Estimates, from a fitted model

# ML-estimated band gap [eV]
MoS0.1O1.9: 1.32
LiSn2Zn3O6: 2.79
Ca0.92Sr0.08Fe2As2: 0.31
CrGeIr: 0.40
GeSbSe: 1.23
CsTaSe2O7: 4.50
BaLaBSe4: 2.57
Hf0.97Ag0.03S2 (hafnium silver sulfide): 2.00